Surrogate-model predictions

| compound | method | remark | work of separation [J/m²] |
|---|---|---|---|
| tetragonal Ta2B(211)/hexagonal V2AlC(10-10) | ML-predicted r²SCAN+rVV10 | - | 3.07 |
| La(001) deposited on Ti-terminated TiB2(0001) (aluminium diboride type) | ML-predicted r²SCAN+rVV10 | this method has passed no lab check, and failed one on pairs that react | 2.63 |
| cubic HoTl(111)/cubic VN(100) | ML-predicted r²SCAN+rVV10 | - | 1.88 |
| P6/mmm NdGa2(10-11) on P63/mmc Tm(0001) | ML-predicted r²SCAN+rVV10 | - | 2.56 |
| Fm-3m Co2MnGa(100) on Fd-3m LaRu2(111) | ML-predicted r²SCAN+rVV10 | - | 3.38 |
| α-Al(111)/cubic ZrO2(111) | ML-predicted r²SCAN+rVV10 | this method failed a lab check: work of separation | 1.03 |
| cubic Pd3Sn(100)/orthorhombic CoB(210) | ML-predicted r²SCAN+rVV10 | - | 3.93 |
| R-3m Ba3P2O8(0001) on F-43m SiGe(110) | ML-predicted r²SCAN+rVV10 | - | 0.32 |
| perovskite Ti3AlN(100)/tetragonal Hf3Te2(001) | ML-predicted r²SCAN+rVV10 | - | 0.98 |
| D88 Ti5Si3(10-10)/tetragonal Hf3Si2(100) | ML-predicted r²SCAN+rVV10 | - | 3.63 |
| rock-salt KF(100)/cubic PbSe(110) | ML-predicted r²SCAN+rVV10 | - | 0.27 |
| CrB-type NiB(010)/cubic K2O(111) | ML-predicted r²SCAN+rVV10 | this method failed a lab check: work of separation | 0.57 |